crystal, space group, case, functional, remark, result
Bi4Br12Mn9Ti3, R-3m, H_i defect, "an ML model of the study of a defect (r²SCAN, against HSE06's band edges, with one trapped carrier's self-interaction removed)", further charges may be stable, "defect formation energy for a midgap Fermi level, minimized over the allowed atomic chemical potentials 0.94 eV"
S2Sn, I-42d, "Cl_i defect, in the growth that favours it most", ML-r²SCAN with HSE06 band edges, further charges may be stable, midgap formation energy 1.29 eV
AgBi9Li26, P-62m, "V_Ag defect, in the growth that favours it most", ML-r²SCAN+rVV10 with HSE06 band edges, further charges may be stable, midgap formation energy 0.06 eV
BaC2, I4/mmm, "Ba_i defect, in the growth that favours it most", ML-r²SCAN with HSE06 band edges, further charges may be stable, midgap formation energy 0.61 eV
InP, P63mc, "P_In defect, in the growth that favours it most", ML-r²SCAN with HSE06 band edges, further charges may be stable, midgap formation energy 1.68 eV
BeP2Si, C222, "Be_Si defect, in the growth that favours it most", ML-r²SCAN with HSE06 band edges, further charges may be stable, midgap formation energy 0.95 eV
AlBaGaTe4, P4/nbm, "H_i defect, in the growth that favours it most", ML-r²SCAN+rVV10 with HSE06 band edges, further charges may be stable, midgap formation energy 1.60 eV
S3SeTe16Zn20, I-4m2, "V_Te defect, in the growth that favours it most", ML-r²SCAN with HSE06 band edges, further charges may be stable, midgap formation energy 2.20 eV
Ga4Sb2SnTe, I-42m, H_i defect, "an ML model of the study of a defect (r²SCAN+rVV10, against HSE06's band edges)", further charges may be stable, "defect formation energy for a midgap Fermi level, minimized over the allowed atomic chemical potentials 1.76 eV"
Br3O2Sr2, C2/m, "Sr_i defect, in the growth that favours it most", ML-r²SCAN with HSE06 band edges, further charges may be stable, midgap formation energy 2.39 eV
AlGa3O6, P-1, "Cl_O defect, in the growth that favours it most", ML-r²SCAN with HSE06 band edges, further charges may be stable, midgap formation energy 0.81 eV
CuNbO3, C2/m, "N_O defect, in the growth that favours it most", ML-r²SCAN with HSE06 band edges, further charges may be stable, midgap formation energy 3.06 eV